A fitted model's guesses for known or invented materials

| Compound | Symmetry | Method | Predicted direct band gap with SOC [eV] |
|---|---|---|---|
| Li2Cd7P8I6 | C2/m | ML-r2SCAN+rVV10 | 1.33 |
| Tl2CdSnS4 | I-42m | ML-HSE06 | 1.35 |
| SnAc2S4 | I-42d | ML-HSE06 | 2.56 |
| Ag2GeTe2Se | Cmc2_1 | ML-r2SCAN+rVV10 | 0.23 |
| NaAuF4 | C2/c | ML-GW (G0W0 from r2SCAN) | 6.38 |
| BaSr2ZnO6(O2) | P2/m | ML-r2SCAN | 2.84 |
| Rb3Bi(PO4)2 | P-3m1 | ML-HSE06 | 4.51 |
| CsAcSnSe3 | P2_1/m | ML-r2SCAN+rVV10 | 1.39 |
| Cs4MnSeS4 | P2_1/m | ML-r2SCAN+rVV10 | 0.43 |
| CuGa2PS2 | I-4m2 | ML-r2SCAN+rVV10 | 0.76 |
| Cu2Mg7P8I6 | C2/m | ML-r2SCAN+rVV10 | 1.19 |
| RbPaSnS4 | Imma | ML-r2SCAN+rVV10 | 1.07 |
| Sr2PH | R-3m | ML-r2SCAN+rVV10 | 2.01 |
| ordered Hg0.5Cd0.5Se | P3m1 | ML-HSE06 | 0.43 |
| Y4GaSbS9 | Aea2 | ML-HSE06 | 3.16 |
| Ba4In2Se2S5 | P4/mbm | ML-r2SCAN+rVV10 | 2.63 |